Within ML-r²SCAN+rVV10 with HSE06 band edges, the Bi$_4$Se$_3$(0001)/cubic ZnS(111)B contact, fit 3 (remark: this method failed a lab check) is found to have an electron barrier of 2.29 eV. Al vacancy in AlNbO4 (P2/c) (in the growth that favours it most) was studied in ML-r²SCAN with HSE06 band edges (remark: further charges may be stable), where its formation energy with Fermi level in mid gap equals 3.14 eV. the interface of SiGe (62.5% Ge) with SiGe (18.75% Ge), (001) orientation, at the in-plane lattice constant of Si was studied in ML-HSE06 with spin–orbit coupling (remark: this method failed a lab check), where its hole barrier from the first layer into the second equals 0.46 eV. Within ML-r²SCAN, Mg$_3$AlGaO$_6$ (R3m) (T = 300 K) is found to have an isotopically pure lattice thermal conductivity of 28.4 W/(m K). K2Li2GeIr2O10 (Pm) was studied in ML-r²SCAN, where its static dielectric constant equals 15.4. Within ML-r²SCAN with HSE06's shift, amorphous Si61Pb39 oxide (remark: a learned potential made the glass; this method failed a lab check) is found to have a predicted Tauc gap of 4.22 eV. Within ML-r²SCAN, the (001) surface of YNi4Rh2 (I4/mmm) is found to have a work function of 4.42 eV. the Se$_2$SF$_3$(20$\bar{2}$5) surface (R3) was studied in ML-r²SCAN+rVV10, where its ionization potential equals 6.63 eV. melt-quenched amorphous Ge$_{0.65}$Hf$_{0.2}$Ta$_{0.15}$O$_{2.075}$ was studied in ML-r²SCAN with HSE06's shift (remark: a learned potential made the glass; this method failed a lab check), where its predicted Tauc gap equals 5.03 eV. Ba$_8$PPd$_7$Al$_{16}$ (I$\bar{4}$m2) was studied in ML-r²SCAN, where its bulk modulus equals 54 GPa. Within ML-r²SCAN, a-Ni$_{0.71}$Cu$_{0.18}$Si$_{0.11}$ (remark: a learned potential made the glass) is found to have a formation energy of -0.04 eV/atom. BaAl$_2$O(AsO$_4$)$_2$ (C2) was studied in ML-r²SCAN+U, where its predicted band gap equals 4.54 eV.